Calculated results with some random noise added

compound, symmetry, system, functional, result
θ-Al2O3, C2/m, Ga on Al's site next to a vacancy of O, approximate HSE, E_b for Fermi energy at mid-gap (positive = bound) 1 eV
wurtzite GaN, P63mc, Fe on Ga's site next to In on Ga's site, approximate HSE, E_b for Fe(Ga)⁰ + In(Ga)⁰ + h⁺ -> (Fe(Ga)–In(Ga))⁺ (positive = bound) -0.09 eV